Machine-learning estimates for real and hypothetical materials (not simulated directly):

aragonite-type LaBO3
functional: ML-r2SCAN
direction-averaged phonon thermal conductivity of the isotopically pure crystal at 300 K from the Boltzmann transport equation with r2SCAN: 4.1 W/(m K)

Sr5SnTe6 (C2/m), at 300 K
functional: ML-r2SCAN+rVV10
lattice thermal conductivity κ_pure of isotopically pure material: 3.20 W/(m K)

Na2MgIn4Ge3Se14 (P3m1), temperature: 300
functional: ML-r2SCAN
direction-averaged phonon thermal conductivity of the isotopically pure crystal at 300 K from the Boltzmann transport equation with r2SCAN: 0.97 W/(m K)

CsInGa5As9 (P-1)
functional: ML-r2SCAN+rVV10
direction-averaged phonon thermal conductivity of the isotopically pure crystal at 300 K from the Boltzmann transport equation with r2SCAN: 3.08 W/(m K)

KNbMo2Se6 (Aem2), temperature: 300
functional: ML-r2SCAN+rVV10
direction-averaged phonon thermal conductivity of the isotopically pure crystal at 300 K from the Boltzmann transport equation with r2SCAN: 3.9 W/(m K)

ordered InCuSn0.25Ge0.75Te4 (P-3)
functional: ML-r2SCAN+rVV10
direction-averaged phonon thermal conductivity of the isotopically pure crystal at 300 K from the Boltzmann transport equation with r2SCAN: 1.19 W/(m K)

GaCoO3 (Cmmm), 300 K
functional: ML-r2SCAN+U
lattice thermal conductivity κ_pure of isotopically pure material: 35 W/(m K)

Zn3(AsO4)2 (P-1), 300 K
functional: ML-r2SCAN
lattice thermal conductivity κ_pure of isotopically pure material: 2.11 W/(m K)

K2MgSiSe4 (Fddd), 300 K
functional: ML-r2SCAN+rVV10
lattice thermal conductivity κ_pure of isotopically pure material: 0.62 W/(m K)

FrNdMgPo3 (Cmcm), temperature: 300
functional: ML-r2SCAN+rVV10
direction-averaged phonon thermal conductivity of the isotopically pure crystal at 300 K from the Boltzmann transport equation with r2SCAN: 0.70 W/(m K)

BaLaSmCuO5 (Cmmm)
functional: ML-r2SCAN+rVV10
direction-averaged phonon thermal conductivity of the isotopically pure crystal at 300 K from the Boltzmann transport equation with r2SCAN: 3.4 W/(m K)

K2TaAsO6 (Fm-3m), 300 K
functional: ML-r2SCAN
lattice thermal conductivity κ_pure of isotopically pure material: 15.2 W/(m K)

Ca6YRh(BO3)6 (R-3), 300 K
functional: ML-r2SCAN
lattice thermal conductivity κ_pure of isotopically pure material: 2.19 W/(m K)

CdIn3PTe4 (C2/m)
functional: ML-r2SCAN
direction-averaged phonon thermal conductivity of the isotopically pure crystal at 300 K from the Boltzmann transport equation with r2SCAN: 1.92 W/(m K)

Ba4Al2Se2S5 (P4/mbm), 300 K
functional: ML-r2SCAN+rVV10
lattice thermal conductivity κ_pure of isotopically pure material: 1.78 W/(m K)

BeCo2PtO6 (R3), at 300 K
functional: ML-r2SCAN+U
lattice thermal conductivity κ_pure of isotopically pure material: 36 W/(m K)

CuInS (Pca21), 300 K
functional: ML-r2SCAN
lattice thermal conductivity κ_pure of isotopically pure material: 2.94 W/(m K)

KNpGa9Sb3Te11 (C2), temperature: 300
functional: ML-r2SCAN+rVV10
direction-averaged phonon thermal conductivity of the isotopically pure crystal at 300 K from the Boltzmann transport equation with r2SCAN: 1.20 W/(m K)

C16H12BrN (C2)
functional: ML-r2SCAN
direction-averaged phonon thermal conductivity of the isotopically pure crystal at 300 K from the Boltzmann transport equation with r2SCAN: 1.31 W/(m K)

Li2MgAl2Rh2Se8 (C2/c)
functional: ML-r2SCAN+rVV10
direction-averaged phonon thermal conductivity of the isotopically pure crystal at 300 K from the Boltzmann transport equation with r2SCAN: 4.6 W/(m K)

SrSi2C2 (P1), temperature: 300
functional: ML-r2SCAN
direction-averaged phonon thermal conductivity of the isotopically pure crystal at 300 K from the Boltzmann transport equation with r2SCAN: 11.8 W/(m K)

YMg3AsP2 (P63mc)
functional: ML-r2SCAN
direction-averaged phonon thermal conductivity of the isotopically pure crystal at 300 K from the Boltzmann transport equation with r2SCAN: 4.9 W/(m K)

RbMgGa3As2Se2 (P3m1), temperature: 300
functional: ML-r2SCAN
direction-averaged phonon thermal conductivity of the isotopically pure crystal at 300 K from the Boltzmann transport equation with r2SCAN: 4.8 W/(m K)

MgN2O6 (P42/mnm), 300 K
functional: ML-r2SCAN
lattice thermal conductivity κ_pure of isotopically pure material: 4.2 W/(m K)

TlScS2 (P-1)
functional: ML-r2SCAN
direction-averaged phonon thermal conductivity of the isotopically pure crystal at 300 K from the Boltzmann transport equation with r2SCAN: 1.21 W/(m K)

CoFeCrO4 (P4122), 300 K
functional: ML-r2SCAN+U
lattice thermal conductivity κ_pure of isotopically pure material: 21.7 W/(m K)

SnGaI4 (I-4), 300 K
functional: ML-r2SCAN+rVV10
lattice thermal conductivity κ_pure of isotopically pure material: 0.279 W/(m K)

Y3S4Cl (Pnma), 300 K
functional: ML-r2SCAN
lattice thermal conductivity κ_pure of isotopically pure material: 1.88 W/(m K)

C26H22MnN12 (P-1)
functional: ML-r2SCAN+rVV10
direction-averaged phonon thermal conductivity of the isotopically pure crystal at 300 K from the Boltzmann transport equation with r2SCAN: 1.56 W/(m K)

AgNiCdGeSe4 (I-4)
functional: ML-r2SCAN
direction-averaged phonon thermal conductivity of the isotopically pure crystal at 300 K from the Boltzmann transport equation with r2SCAN: 1.09 W/(m K)

AgMg2GaTe4 (I-42m), 300 K
functional: ML-r2SCAN+rVV10
lattice thermal conductivity κ_pure of isotopically pure material: 2.69 W/(m K)

HoMoO4F (P21/c), at 300 K
functional: ML-r2SCAN
lattice thermal conductivity κ_pure of isotopically pure material: 2.56 W/(m K)